Calculated results with some random noise added

When Pt migration by the interstitial mechanism in Al2O3 [C2/m] (θ-phase, charge +2) is calculated with approximate HSE06, the ΔEm ([0 1 0] direction) is 0.8 eV.